Task: estimate the ML-r2SCAN result for Y5Rh2Zn in P-6m2, no. 187.
Answer: shear modulus 17.6 GPa

Task: estimate the ML-r2SCAN+rVV10 result for KRbGe2O5 in P21.
Answer: shear modulus 20.7 GPa